amorphous Fe41Nb21Hf22Bi16 oxide by ML-r2SCAN+rVV10 (remark: a learned potential made the glass) → ΔE_form -2.60 eV per atom
melt-quenched amorphous Ga57H43 (at.%, ρ = 1.914 g/cm³) by ML-r2SCAN+rVV10 (remark: a learned potential made the glass) → ΔE_form 0.09 eV per atom
melt-quenched amorphous HfO2–SrO–Al2O3 (84.8 mol% HfO2, 10.5 mol% SrO, 4.7 mol% Al2O3) by ML-r2SCAN+rVV10 (remark: a learned potential made the glass) → ΔE_form -3.67 eV per atom
amorphous Zr45Pb29Si26 oxide by ML-r2SCAN+rVV10 (remark: a learned potential made the glass) → ΔE_form -2.96 eV per atom
amorphous Ta52Si31Ti12Zr5 oxide by ML-r2SCAN+rVV10 (remark: a learned potential made the glass) → ΔE_form -3.06 eV per atom
a-Co57Fe20Si10B13 (at.%) by ML-r²SCAN (remark: a learned potential made the glass) → ΔE_form -0.03 eV per atom
amorphous Hf83Ti17 oxide by ML-r2SCAN+rVV10 (remark: a learned potential made the glass) → ΔE_form -3.67 eV per atom
melt-quenched amorphous In2O3–GeO2 (39.9 mol% In2O3, 60.1 mol% GeO2) by ML-r2SCAN+rVV10 (remark: a learned potential made the glass) → ΔE_form -1.77 eV per atom
a-Fe80B14P6 (at.%) by ML-r²SCAN (remark: a learned potential made the glass) → ΔE_form 0.00 eV per atom
melt-quenched amorphous Ge62Te25Se13 (at.%) by ML-r2SCAN+rVV10 (remark: a learned potential made the glass) → ΔE_form 0.07 eV per atom
melt-quenched amorphous Ga2O3–GeO2–SnO2–WO3 (24.2 mol% Ga2O3, 33.5 mol% GeO2, 23.6 mol% SnO2, 18.6 mol% WO3) by ML-r2SCAN+rVV10 (remark: a learned potential made the glass) → ΔE_form -1.88 eV per atom
amorphous Ge21Te15Se64 by ML-r2SCAN+rVV10 (remark: a learned potential made the glass) → ΔE_form -0.10 eV per atom
amorphous Sb33Ge11Se56 by ML-r2SCAN+rVV10 (remark: a learned potential made the glass) → ΔE_form -0.16 eV per atom
melt-quenched amorphous As8Te48Se44 (at.%) by ML-r2SCAN+rVV10 (remark: a learned potential made the glass) → ΔE_form 0.09 eV per atom
melt-quenched amorphous Hf0.51Zr0.27Sc0.16La0.06O1.26N0.42 by ML-r2SCAN+rVV10 (remark: a learned potential made the glass) → ΔE_form -3.20 eV per atom
melt-quenched amorphous La2O3–ZrO2–GeO2–Al2O3 (25 mol% La2O3, 39.2 mol% ZrO2, 25.7 mol% GeO2, 10.1 mol% Al2O3) by ML-r2SCAN+rVV10 (remark: a learned potential made the glass) → ΔE_form -3.30 eV per atom
melt-quenched amorphous In2O3–TiO2–ZnO–Ga2O3 (27.5 mol% In2O3, 35.3 mol% TiO2, 34 mol% ZnO, 3.3 mol% Ga2O3) by ML-r2SCAN+rVV10 (remark: a learned potential made the glass) → ΔE_form -2.23 eV per atom
melt-quenched amorphous Si84C10N6 (ρ = 2.343 g/cm³) by ML-r2SCAN+rVV10 (remark: a learned potential made the glass) → ΔE_form 0.18 eV per atom
melt-quenched amorphous Al0.63Ta0.32B0.05O0.66N0.77 by ML-r2SCAN+rVV10 (remark: a learned potential made the glass) → ΔE_form -2.09 eV per atom
melt-quenched amorphous In2O3–GeO2–Ta2O5 (26.1 mol% In2O3, 50.7 mol% GeO2, 23.1 mol% Ta2O5) by ML-r2SCAN+rVV10 (remark: a learned potential made the glass) → ΔE_form -2.21 eV per atom
a-Fe47Co40Hf13 (at.%) by ML-r²SCAN (remark: a learned potential made the glass) → ΔE_form 0.00 eV per atom
amorphous W85Ba15 oxide by ML-r2SCAN+rVV10 (remark: a learned potential made the glass) → ΔE_form -2.40 eV per atom
melt-quenched amorphous C0.4H0.6 (ρ = 1.830 g/cm³) by ML-r2SCAN+rVV10 (remark: a learned potential made the glass) → ΔE_form -0.03 eV per atom
melt-quenched amorphous Hf0.8La0.17Y0.03O1.22N0.45 by ML-r2SCAN+rVV10 (remark: a learned potential made the glass) → ΔE_form -3.18 eV per atom
melt-quenched amorphous Al13N57O14H16 (at.%, ρ = 2.649 g/cm³) by ML-r2SCAN+rVV10 (remark: a learned potential made the glass) → ΔE_form -0.60 eV per atom
melt-quenched amorphous SiO2–Al2O3 (66.7 mol% SiO2, 33.3 mol% Al2O3) by ML-r2SCAN+rVV10 (remark: a learned potential made the glass) → ΔE_form -3.05 eV per atom
melt-quenched amorphous Te75As25 by ML-r2SCAN+rVV10 (remark: a learned potential made the glass) → ΔE_form 0.13 eV per atom
melt-quenched amorphous Y0.34Hf0.33Ba0.26Al0.07O1.23N0.2 by ML-r2SCAN+rVV10 (remark: a learned potential made the glass) → ΔE_form -3.29 eV per atom
amorphous Co73B16Fe11 by ML-r²SCAN (remark: a learned potential made the glass) → ΔE_form 0.04 eV per atom
a-Fe72Zr14P14 (at.%) by ML-r²SCAN (remark: a learned potential made the glass) → ΔE_form -0.17 eV per atom
amorphous P76N24 at 2.450 g/cm³ by ML-r2SCAN+rVV10 (remark: a learned potential made the glass) → ΔE_form -0.12 eV per atom
a-Ni89Y7Ca4 (at.%) by ML-r²SCAN (remark: a learned potential made the glass) → ΔE_form 0.00 eV per atom